Machine-learning estimates, not calculations

Formula, Symmetry, System, Functional, Remark, Result
wurtzite AlN, -, Ta on the Al sublattice adjacent to Si at a site normally held by Al, ML-HSE06, shallow levels aren't counted, +1/0 level relative to the VBM 4.77 eV
polar orthorhombic HfO2, Pca21, single Be interstitial immediately neighbouring the Sc-on-Hf substitution, ML-estimated HSE06, -, Fermi-level-dependent binding energy at the host's own trapped hole's level 0.15 eV
ZrO2, -, "0 state of mobile interstitial Te, monoclinic", estimated HSE06, -, long-range migration barrier 1.97 eV
SiC, -, "W interstitial, q = +1, 4H", ML-r2SCAN, -, rate-limiting migration barrier 2.4 eV
alpha-Al2O3, R-3c, single Ag atom replacing Al immediately neighbouring one Nb atom in place of a host Al atom, ML-HSE06, shallow levels aren't counted, thermodynamic charge transition level (+1/0) from the valence band 1.33 eV
wurtzite GaN, P63mc, nearest-neighbour configuration of interstitial F and Mo substituting for Ga, ML-predicted HSE06, -, defect-pair binding energy for Mo_Ga(+2) + F_i(-1) → Mo_Ga–F_i(+1) 1.34 eV